Surrogate-model predictions

- tetragonal hafnium silicate (HfSiO4) (I41/amd), La_Hf–Fe_Si: ML-predicted HSE06 binding energy (positive if they attract) (Fermi level at the conduction band's bottom) -0.59 eV
- alpha-quartz silica (P3221), Te_O–Ge_Si: estimated HSE06 binding energy (positive if they attract) (Ge_Si(0) + Te_O(+2) + h⁺ → Ge_Si–Te_O(+3)) 1.11 eV
- alpha-Al2O3 (R-3c), B on Al's site next to Cd on Al's site: ML-predicted HSE06 binding energy (positive if they attract) (between neutral defects) 0.81 eV
- ceria (CeO2) (Fm-3m), Ti on Ce's site next to interstitial H: estimated HSE06 binding energy (positive if they attract) (between neutral defects) 0.91 eV
- 2H-molybdenum disulfide (P63/mmc), Ti_Mo–B_Mo: ML-estimated HSE06 binding energy (positive if they attract) (between neutral defects) 0.56 eV
- diamond cubic Si (Fd-3m), interstitial Co next to interstitial Fe: ML-estimated HSE06 binding energy (positive if they attract) (Co_i(+1) + Fe_i(0) → Co_i–Fe_i(+1)) 0.28 eV
- monoclinic zirconia, O_Zr–La_Zr: ML-predicted HSE06 binding energy (positive if they attract) (La_Zr(-1) + O_Zr(-1) → La_Zr–O_Zr(-2)) 0.74 eV
- zinc-blende GaSb (F-43m), Mg on Ga's site next to N on Sb's site: ML-HSE06 binding energy (positive if they attract) (Fermi level at the conduction band's bottom) 0.83 eV
- zinc-blende GaP (F-43m), Ni on Ga's site next to Y on Ga's site: ML-estimated HSE06 binding energy (positive if they attract) (between neutral defects) 0.09 eV
- gallium nitride (GaN), O_i–B_Ga: ML-predicted HSE06 binding energy (positive if they attract) (B_Ga(0) + O_i(+1) → B_Ga–O_i(+1)) 1.16 eV
- zinc oxide (ZnO), S_O–N_O: ML-predicted HSE06 binding energy (positive if they attract) (N_O(+3) + S_O(0) → N_O–S_O(+3)) 0.7 eV
- 4H-silicon carbide, N_i–F_i: ML-predicted HSE06 binding energy (positive if they attract) (F_i(+1) + N_i(0) → F_i–N_i(+1)) 1.81 eV
- monoclinic HZO (HfZrO4) (Pc), Mg_Zr–Ge_Hf, ordered alloy: estimated HSE06 binding energy (positive if they attract) (between neutral defects) 0.79 eV
- zinc-blende GaAs (F-43m), Fe on Ga's site next to Sn on Ga's site: ML-estimated HSE06 binding energy (positive if they attract) (Fe_Ga(-1) + Sn_Ga(+1) → Fe_Ga–Sn_Ga(0)) 0.32 eV
- h-BN (P63/mmc), Re on B's site next to interstitial Cr: ML-estimated HSE06 binding energy (positive if they attract) (Re_B(-1) + Cr_i(-1) → Re_B–Cr_i(-2)) 2.98 eV
- cubic Y2O3 (Ia-3), interstitial Cu next to interstitial N: ML-estimated HSE06 binding energy (positive if they attract) (Cu_i(+2) + N_i(+1) → Cu_i–N_i(+3)) -0.18 eV